Approximate values from a learned model for real and hypothetical materials:

With ML-r²SCAN+rVV10, we obtain for monolayer MoTe2 on Rh(110) a unrelaxed work of separation of 1.8 J/m². With ML-r²SCAN, we obtain for PrTiN2(01-12) [R-3m] a work function of 2.2 eV. With ML-r²SCAN, we obtain for Pd2CuHg2 [I4/mmm] a shear modulus of 27 GPa. Calculations on amorphous SiO2/HfO2 with an oxide layer of 50% Ce and 50% Ho, at 10.9×10¹⁴ cations/cm² with ML-r²SCAN (remark: a learned potential made the glass; this method failed a lab check; the HfO2 is largely crystalline) yield a threshold shift of -0.42 V. Calculations on CaZnO2 [I-42d] with ML-r²SCAN yield an electronic permittivity by r2SCAN of 3.6. With ML-HSE, we obtain for ZnAlP3 [Pnn2] a predicted band gap of 1.9 eV. With ML-r²SCAN+rVV10, we obtain for a film of ZnAl2Te4(100) (I-4) on Ge2Sb2Te5(0001) (P-3m1) (remark: this method failed a lab check) a work of separation of 0.1 J/m². With ML-r²SCAN on a learned potential's paths, we obtain for Y diffusion via vacancies in Y4GaN5 [Cmcm] (ion charge: 2, path: the easiest) a migration barrier of 2.1 eV. Calculations on a Mg_Cu center in CsSn2CuS4 [Cmc21] with ML-HSE (remark: further charges may be stable) yield a transition level above valence band (+1/0) of 1.6 eV. With ML-r²SCAN, we obtain for the (011) surface of Dy6Ni7Sn6 [C222] a work function of 3.7 eV. Calculations on interstitial Au (Au_i) diffusion in K2BaAu4 [R-3m] (path: the easiest) with ML-r²SCAN on a learned potential's paths yield a migration barrier of 0.5 eV. With ML-r²SCAN+rVV10, we obtain for the Dy–Se exchange defect in Dy2Se3 [Pnma] (charge: 0) an energy to exchange two nearby atoms of 6.7 eV. Calculations on a crystalline MoTiC2/a-Al2O3 stack, interfacial oxygen 4.5 nm⁻² with ML-r²SCAN (remark: a learned potential made the glass; this method failed a lab check) yield an effective work function of 4.2 eV. Calculations on a Va_Ba⁰ center in BaZn4O5 [P21] (Ba-rich conditions) with ML-r²SCAN yield a defect formation energy of 8.4 eV. With ML-r²SCAN, we obtain for Ba3Ti2SnSi [Imm2] a shear modulus of 17 GPa. With ML-HSE06+SOC, we obtain for the In0.125Ga0.875As0.125Sb0.875/In0.875Al0.125P interface, pseudomorphic on CdSe(001) (remark: this method failed a lab check) a hole barrier from the first layer into the second of 0.9 eV.